A fitted model's guesses for materials that may not exist (not calculations)

| formula | symmetry | method | estimated energy band gap [eV] |
|---|---|---|---|
| Mg2TeSe | P3m1 | ML-HSE06 | 2.70 |
| CuPo2I | P2_1/c | ML-DD-r²SCANH with spin-orbit coupling | 0.81 |
| Ti2HfPt3SnBi2 | I-4m2 | an ML model of an optimally tuned hybrid with spin-orbit coupling | 0.77 |
| InTe2 | Pnnm | ML-HSE06 | 0.00 |
| Lu4Zr3O12 | P1 | ML-HSE06 | 5.93 |
| Sc6AsP5 | C2/m | ML-HSE06 | 0.00 |
| CuZn3F8 | Cm | ML-HSE06 | 4.56 |
| NaRa3PdO6 | R-3c | ML-HSE06 | 0.00 |
| Rb3LiNb4(PO4)8 | Cm | ML-HSE06 | 4.36 |
| Ba2NpMoO6 | C2/m | ML-HSE06 | 1.56 |
| CuNiCoFeO4 | Cm | ML-HSE06 | 2.00 |
| Ra3Yb2O5Te | P4/mmm | ML-HSE06 | 2.38 |
| LaGa3(BO3)4 | R32 | ML-HSE06 | 6.67 |
| Ba2Zn3F10 | C2/m | an ML model of an optimally tuned hybrid with spin-orbit coupling | 9.80 |
| Tl2BaO4 | Pnma | ML-HSE06 | 1.27 |
| HfFe4Al | F-43m | ML-HSE06 | 0.00 |
| Ga2Si2GeAs2Se3 | P-1 | ML-HSE06 | 1.55 |
| Mo2Re3O2N8H5 | Cm | ML-HSE06 | 1.00 |
| RbSrBr3 | Cmcm | ML-HSE06 | 5.56 |
| TiTaSbO6 | P-1 | ML-HSE06 | 3.69 |
| KAgAl2Cl8 | Cmc21 | ML-HSE06 | 5.35 |
| GaAl4As5 | Imm2 | ML-HSE06+D3 | 2.07 |
| Sc10In2Fe2Rh | P1 | ML-HSE06 | 0.00 |
| AlMnTiF6 | P321 | ML-HSE06 | 3.23 |
| Rb3LiU3S8 | R-3m | ML-HSE06 | 2.27 |
| Eu3AuO6 | R3m | ML-HSE06 | 2.59 |
| Ni2ZrO4 | P2/c | ML-HSE06 | 4.40 |
| BaTi5O11 | P2_1/c | ML-HSE06 | 4.33 |
| CsSbAs | Fmmm | ML-DD-RSH-CAM with spin-orbit coupling | 1.52 |
| Sn28H22N8O6 | P-1 | ML-HSE06 | 0.34 |
| C16H12Pd2N8 | P-1 | ML-HSE06 | 3.50 |
| Rb2Mn2BiCl9 | C2/c | ML-HSE06 | 4.40 |